ML-r2SCANh predicts that CaZn$_{15}$C$_8$ [F$\bar{4}$3m, No. 216] has a ΔE$_f$ of 0.19 eV atom⁻¹. ML-GGA-PBEsol predicts that In$_4$FeCu$_2$Te$_2$ [Pnma, No. 62] has an electron-phonon resistivity at 300 K of 85 uOhm cm. ML-r²SCAN gives a-Zn$_{34.8}$Ga$_{5.9}$Ta$_{4.5}$O$_{54.9}$ (remark: a learned potential made the glass) a total dielectric constant (electronic + ionic) of 14.0. ML-r²SCAN predicts that CuCdRhO$_4$ [Imma, No. 74] has a G-modulus of 39.5 GPa. ML-r²SCAN predicts that Ru$_3$O$_4$ [P2$_1$/c, No. 14] has a G-modulus of 102 GPa. ML-RPBE predicts that the (001) surface of Rh$_5$In$_6$ [Immm, No. 71] has a CH$_3$ adsorption energy using the revised PBE functional of Hammer, Hansen and Nørskov of 1.21 eV. ML-r²SCAN gives a-Zr$_{25.7}$Ba$_{15.1}$O$_{44.4}$N$_{14.8}$ (remark: a learned potential made the glass) a total dielectric constant (electronic + ionic) of 19.7. an ML model of a dielectric-dependent hybrid with spin–orbit coupling predicts that the β-Al$_{0.5}$In$_{0.25}$Ga$_{1.25}$O$_3$/β-Al$_{1.25}$In$_{0.5}$Ga$_{0.25}$O$_3$ heterojunction on a ($\bar{2}$01) β-AlGaO$_3$ substrate (remark: this method failed a lab check) has a hole barrier from β-Al$_{0.5}$In$_{0.25}$Ga$_{1.25}$O$_3$ into β-Al$_{1.25}$In$_{0.5}$Ga$_{0.25}$O$_3$ of 0.03 eV. ML-r2SCAN+rVV10 predicts that amorphous Te63Nb37 oxide (remark: a learned potential made the glass) has a tensile modulus of 55 GPa. ML-r²SCAN gives W$_{13}$Al$_3$Zn$_{20}$ [Pmmm, No. 47] a G-modulus of 94 GPa. ML-r2SCAN with HSE06 band edges predicts that an Au$_3$Cu/InGaAs$_2$(001) stack (remark: this method failed a lab check) has an n-type Schottky barrier height of 0.07 eV. ML-r²SCAN gives Ba$_3$Mg$_4$Al$_3$In$_6$ [Pm, No. 6] a predicted band gap E$_g$ of 0.00 eV. ML-HSE predicts that a phosphorus substitutional on selenium (P$_{Se}$) in CdSe [F$\bar{4}$3m, No. 216] (remark: further charges may be stable) has an E(+1/0) - E$_{VBM}$ of 0.16 eV. ML-HSE gives AgOsTeO6 [C2/c] an electronic dielectric constant of 5.82. ML-r2SCAN with hybrid band edges gives a-Mg$_{0.6}$Ga$_{0.4}$O$_{1.03}$N$_{0.11}$ deposited on Si (remark: a learned potential made the glass; this method failed a lab check) a conduction-edge offset (Mg$_{0.6}$Ga$_{0.4}$O$_{1.03}$N$_{0.11}$ relative to Si) of 0.34 eV. ML-r²SCAN gives a dilute Fe solute in Al [Fm-3m] an enthalpy of solution from the pure element of -0.44 eV.